A fitted model's guesses for possibly hypothetical materials (not calculations)

[ML-r2SCAN meta-GGA] trigonal Li2CaSe2 in P-3m1 (remark: without LO-TO splitting): maximum zone-center phonon frequency (no LO-TO splitting) = 355 cm^-1
[ML-r2SCAN meta-GGA] monoclinic AuPt7Os2Th10 in Cm (remark: without LO-TO splitting): maximum zone-center phonon frequency (no LO-TO splitting) = 146 cm^-1
[ML-r2SCAN meta-GGA] monoclinic ThNH in C2/c (remark: without LO-TO splitting): maximum zone-center phonon frequency (no LO-TO splitting) = 1153 cm^-1
[ML-r2SCAN+U] monoclinic SnMnO3F2 in Pm (remark: without LO-TO splitting): maximum zone-center phonon frequency (no LO-TO splitting) = 805 cm^-1
[ML-r2SCAN meta-GGA] tetragonal strontium molybdate(VI) in I41/a (remark: without LO-TO splitting): maximum zone-center phonon frequency (no LO-TO splitting) = 908 cm^-1
[ML-r2SCAN+rVV10] Mg4CdS5 in R3m (remark: without LO-TO splitting): maximum zone-center phonon frequency (no LO-TO splitting) = 396 cm^-1
[ML-r2SCAN meta-GGA] monoclinic In2VO7P in Cm (remark: without LO-TO splitting): maximum zone-center phonon frequency (no LO-TO splitting) = 1062 cm^-1
[ML-r2SCAN meta-GGA] cubic Fe7Sc4Ge6 in Im-3m (remark: without LO-TO splitting): maximum zone-center phonon frequency (no LO-TO splitting) = 286 cm^-1